ML-r²SCAN gives Te and Zr on each other's sites in ZrTe3 [I4/mmm] (charge: 0) an energy to exchange two nearby atoms of 2.81 eV.

an ML model of a learned potential predicts that non-crystalline AlSiYON (20.3 at.% Al, 15.8 at.% Si, 1.5 at.% Y, 58.7 at.% O and 3.7 at.% N) has a density of 2.74 g/cm³.